Task: estimate the ML-DFT (r2SCAN) result for a neutral As vacancy in In3AlAs4 in P-43m (As-rich).
Answer: energy of formation 3.11 eV

Task: estimate the ML-DFT (r2SCAN) result for a NaCd₃(110) slab in Fm-3m.
Answer: surface energy σ 0.45 J m-2

Task: estimate the ML-hybrid DFT (HSE06) result for Lu2BeSe4 in P2221.
Answer: high-frequency dielectric constant 6.35

Task: estimate the ML-r2SCAN+rVV10 result for MgO-doped Al₂O₃ glass (7.7 mol% MgO) (remark: a learned potential made the glass).
Answer: formation energy -3.22 eV atom⁻¹